## Ba2In4Ge2Te4S3 [Pmc21]
ML-r²SCAN results
vibrational Helmholtz free energy at 600 K: -224 meV atom⁻¹

## YSc3Al12N16 [P4_2/mnm, No. 136]
ML-r²SCAN results
vibrational Helmholtz free energy at 600 K: 13 meV atom⁻¹

## CoMoTeO6 [P2_12_12, No. 18]
ML-r2SCAN+U+rVV10 results
vibrational Helmholtz free energy at 600 K: -54 meV atom⁻¹

## KNa6YI6Cl4 [P2_1/c, No. 14]
ML-r2SCAN+rVV10 results
vibrational Helmholtz free energy at 600 K: -226 meV atom⁻¹

## BaLa2MgS5 [I4/mcm]
ML-r²SCAN results
vibrational Helmholtz free energy at 600 K: -159 meV atom⁻¹

## orthorhombic Gd2Mo3O12
ML-r²SCAN results
vibrational Helmholtz free energy at 600 K: -66 meV atom⁻¹

## FrCs2Be3F9 [Pm]
ML-r²SCAN results
vibrational Helmholtz free energy at 600 K: -106 meV atom⁻¹

## Sr6TeSe3S2 [C2/m, No. 12]
ML-r2SCAN+rVV10 results
vibrational Helmholtz free energy at 600 K: -193 meV atom⁻¹

## GaMg2 [C2/c, No. 15]
ML-r²SCAN results
vibrational Helmholtz free energy at 600 K: -156 meV atom⁻¹

## OFeRuSb [F-43m, No. 216]
ML-r²SCAN results
vibrational Helmholtz free energy at 600 K: -124 meV atom⁻¹

## MnInO3 [P2_1/c, No. 14]
ML-r2SCAN+U results
vibrational Helmholtz free energy at 600 K: -53 meV atom⁻¹

## BaSrOS [R3m]
ML-r2SCAN+rVV10 results
vibrational Helmholtz free energy at 600 K: -159 meV atom⁻¹